## MgTa2Ti3 (space group P63/mmc)
ML-r2SCAN+rVV10 results
modulus of rigidity (G): 51 GPa

## V$_2$AlC deposited on CdSe(0001)
ML-r2SCAN results
interface energy: 0.1 J m-2

## FeAs (space group Cmcm)
ML-r2SCAN results
remark: without LO-TO splitting
ω$_{max}$(Γ): 298 cm-1

## amorphous La$_{24}$Mg$_{10.2}$Si$_{3.7}$Ti$_{2.9}$O$_{59.3}$
ML-r2SCAN results
remark: a learned potential made the glass
ΔE$_{form}$: -3.3 eV atom⁻¹